Estimates, from a fitted model

# ML-estimated low-frequency dielectric constant; ML-estimated mean atomic volume [Å³/atom]; ML-estimated bulk modulus [gigapascals]; ML-estimated high-frequency permittivity
Cs1.92Na0.08Cr4O13: 7.2 18.06 16.6 3.53
Ca9Pr2Ga8O24: 13 13.76 112 3.35
EuTaO4: 18 12.57 170 4.40
Ca2ZnWO6: 23 11.70 146 4.25
GaNaS2: 9 22.3 36.0 4.25
Zn2Fe2O5: 16 10.68 181 4.93
Ge3H9N: 5.8 12.71 9.9 3.49
CuBi2S4: 43 23.2 46.5 12.9